ML-r²SCAN predicts that the (100) surface of MoMn2C (C2/c) has a surface energy of 2.1 J/m2.
ML-r²SCAN gives a rhombohedral Cu3Rh(0001) slab (R32, No. 155) a surface energy of 1.7 J/m2.
ML-r2SCAN+rVV10 gives a triclinic C8H6F3NO(010) slab (P-1, No. 2) a surface energy of 0.1 J/m2.
ML-r²SCAN gives a tetragonal KAl(CN2)2(100) slab (P-4n2, No. 118) a surface energy of 0.6 J/m2.